Machine-learning estimates, not calculations

## bixbyite Y2O3, interstitially diffusing Cu carrying total charge +2
ML-estimated r2SCAN results
activation energy for migration: 0.87 eV

## diamond cubic Si (Fd-3m), complex of a vanadium interstitial defect and a substitutional Sb dopant
ML-predicted DFT-HSE06 results
binding energy (positive if they attract) (Fermi level at mid-gap): -0.2 eV

## fcc Au, Re_Au–V_Au complex
estimated r2SCAN results
migration barrier: 1.37 eV

## c-BAs, N on As's site next to interstitial N
surrogate HSE06 results
remark: shallow levels aren't counted
location of ε(0/-1) above the valence band edge: 0.59 eV

## β-Ga2O3, Ba on Ga's site next to Mg on Ga's site
ML-HSE06 results
remark: shallow levels aren't counted
ε(-1/-2) − E_V: 1.86 eV

## Ge (Fd-3m), chromium migration by the vacancy mechanism, diamond-cubic, on Ge's site, paired with a vacancy of Ge, charge +1
ML-estimated HSE06 results
rate-limiting migration barrier: 1.21 eV

## ZnO, F interstitial carrying total charge +1, wurtzite
ML-r2SCAN results
rate-limiting migration barrier: 1.23 eV

## 2H-WS2, complex of a vacancy left by a missing W atom and substitutional Hf on the W site at nearest-neighbour separation
ML-HSE06 results
defect-pair binding energy for Hf_W(-1) + v_W(0) → Hf_W–v_W(-1): 1.24 eV